PdTe2 (0001) on an AgAlSe2 (101) substrate was studied in ML-r²SCAN+rVV10 with HSE06 band edges (remark: this method failed a lab check), where its n-SBH equals 1.2 eV.
Within ML-r²SCAN+rVV10, the lithium copper chromium sulfide LiCuCr2S4 [I-4, #82] is found to have an incompressibility of 70 GPa.